In place of calculations or measurements, all entries below give a machine-learned model's estimate of what the named method would yield. Some random noise has been added.

ML-estimated r2SCAN puts the best-site segregation energy (interface minus semiconductor interior) for the ScB2/Si(001) interface with a single Be atom replacing Si (remark: an idealized interface) at -1.80 eV.
The ML-estimated HSE06 neutral-pair binding energy (positive when the pair is more stable than its separate neutral parts) for one Ag atom in an interstitial position and one La atom in place of a host Ca atom in adjacent positions in the CaF2 lattice is 0.49 eV.
The ML-estimated r2SCAN functional places the segregation energy (energy change on moving the dopant from inside the semiconductor to its most stable interface site) for the La (fcc)/Si(001) interface with Ge substituting for Si (remark: an idealized interface) at -0.5 eV.
Question: For the interface between Co(0001) and TaN-ended Ta2N(-12-11) (ε-Fe2N structure) containing H at 2/3 monolayer coverage (remark: not checked against measurements), what is the work of separation in ML-estimated r2SCAN? Answer: 3.4 J/m2.
ML-estimated r2SCAN predicts the best-site segregation energy (interface minus semiconductor interior) for one Sb atom in place of a host Ge atom at the interface between Au and Ge(001) (remark: an idealized interface) to be about -1.0 eV.
This section concerns Sr(111) bonded to N-ended ε-Fe2N-type Ta2N(-12-11) with 1.2e15 atoms/cm² of N in between (remark: not checked against measurements), whose relaxed adhesion energy (work per area to split the interface, minimized over which surface keeps the impurity) in ML-estimated r2SCAN is about 2.28 J/m².
For one Na atom in place of a host Ca atom paired with Se substituting for F at nearest-neighbour distance in fluorite CaF2, ML-estimated HSE06 gives the neutral-pair binding energy as 1.96 eV.
Result for the VGe2 (CrSi2 type)/Si(111) interface with an extra W atom between lattice sites (remark: an idealized interface), ML-estimated r2SCAN level, minimum segregation energy (interface minus semiconductor interior, at the most favourable site): about -1.96 eV.
Using ML-estimated r2SCAN, we find that the bulk-to-interface transfer energy (dopant energy at the best interface site minus that in the semiconductor) for the IrO2/Si(111) interface with one Bi atom in place of a host Si atom (remark: an idealized interface) is -2.3 eV.
ML-estimated r2SCAN dopant segregation energy (best interface site relative to the semiconductor interior, negative if the interface is preferred) for an extra Ti atom between lattice sites at the buried interface of ScGe-covered Ge(111) (remark: an idealized interface): -1.9 eV.
The ML-estimated r2SCAN+rVV10 data give the work of separation after relaxation for the TiN(001)/TaN(11-20) (ε-TaN structure) junction incorporating B at 0.56 monolayer coverage (remark: this method has passed no lab check, and failed one on pairs that react) as 2.5 J/m².
